Cu3 Ni4 Zr2 (C2/m) was studied in ML-r2SCAN, where its resistivity × MFP along the best axis equals 12 ×10⁻¹⁶ Ω m².
F3 N2 P1 Sr6 (C2/m) was studied in ML-r2SCAN shifted to the HSE06 gap, where its c-axis refractive index at 589 nm equals 2.4.
Ca1 Lu1 O4(021) (C2/c) was studied in ML-r2SCAN, where its predicted surface bandgap Eg equals 1.0 eV.
Tm6ZrScAl7Cu26 (Amm2) was studied in ML-r2SCAN (remark: 4f levels left out), where its predicted band-gap energy (incl. SOC) equals 0.0 eV.
ZnAl4As4S (R3m) (at 300 K) was studied in ML-r2SCAN, where its % of heat-carrying phonon scattering from 4ph processes equals 13.
Within ML-r2SCAN+U, Ca1 Mn2 O6 Ti1 (R3m) is found to have a vib. free energy (1000 K) of -204 meV per atom.
Lu2CuGa4O10 (P21/c) was studied in ML-r2SCAN shifted to the HSE06 gap, where its refractive index extrapolated to infinite wavelength equals 1.9.
Within ML-r2SCAN, Mg3RhCd8 (R3m) is found to have a resistivity × MFP along the best axis of 19 ×10⁻¹⁶ Ω m².
Within ML-r2SCAN, Al1 Bi1 Pd2 (P4/mmm) is found to have a crystallographic density Dx of 10 g/cm^3.
Within ML-r2SCAN, Gd1 Ir4 Sc6 (I-42m) is found to have a modulus of hydrostatic compression of 114 GPa.
Ca6 N1 Se1 (C2/m) was studied in ML-r2SCAN+rVV10, where its (ρλ)_max (worst transport axis) equals 45 ×10⁻¹⁶ Ω m².
Within ML-r2SCAN and HSE06, NiPt(CN)6 (Fm-3m) is found to have a highest infrared-active longitudinal optical mode frequency of 2223 1/cm.
Within ML-r2SCAN with HSE06 band edges, the point defect O_i in Mg1 O4 Se1 (Cmcm) (Δμ at the growth limit of lowest defect ΔHf) (remark: further charges may be stable) is found to have a formation energy at the VBM for charge state +2 of 1.7 eV.
SrV2(PO4)3 (P-1) was studied in ML-r2SCAN+U, where its atomic volume equals 12 Å^3/atom.
Within ML-r2SCAN, Al2 Au7 Mg1 (I4/mmm) is found to have a volume-normalized absorption cross section of a small nanosphere in water (400–700 nm) of 19 μm²/μm³.
Bi3 Cs1 In4 (R-3c) was studied in ML-r2SCAN+rVV10, where its predicted band-gap energy (incl. SOC) equals 0.0 eV.
Within ML-r2SCAN, Hg2 O5 U1 (C2/c) is found to have a mean polar LO phonon energy of 43 meV.
Within ML-r2SCAN, C1 Co1 Zr3 (Cmcm) is found to have a longitudinal sound velocity vL of 5.9 km/s.
The point defect V_F in F3 Ga1 (Cmcm) (Δμ at the growth limit of lowest defect ΔHf) was studied in ML-r2SCAN with HSE06 band edges (remark: further charges may be stable), where its formation energy at the VBM for charge state 0 equals 1.7 eV.
Hg1 P2 Sr2 (I4/mmm) was studied in ML-r2SCAN with spin–orbit coupling, where its r2SCAN gap with SOC equals 0.7 eV.
Within ML-HSE06, Ce3MnAgTe3SeO21 (P212121) is found to have a predicted band-gap energy (incl. SOC) of 2.5 eV.
B6 Ga2 Mo1 (P6/mmm) was studied in ML-r2SCAN, where its density of states at the Fermi level equals 0.19 per eV per atom.
LiTlUO4 (I4mm) was studied in ML-r2SCAN shifted to the HSE06 gap with spin–orbit coupling, where its Abbe number Vd equals 22.
Within ML-r2SCAN, Ir3 Ni1 Si2 (Pmc2_1) is found to have a K/G of 3.0.